Rough figures, taken from calculations and perturbed at random

We ran approximate r²SCAN on F diffusing interstitially in rock-salt tantalum carbide (Fm-3m, no. 225) and found that its barrier to long-range migration in three dimensions is 1.17 eV.